Estimates, from a fitted model

# ML-estimated atomic volume [Å³]
K₂Na₃CN₃: 16.75
P₁₂O₂₉: 12.27
CeN₆: 14.49
CuSeC₄H₈BrO: 11.50
ZnSbO₄: 11.16
Ce₂CoB₃: 13.91
LiBa₄CuO₄(SiO₃)₂: 14.86
CsNaCuSi₄O₁₀: 14.47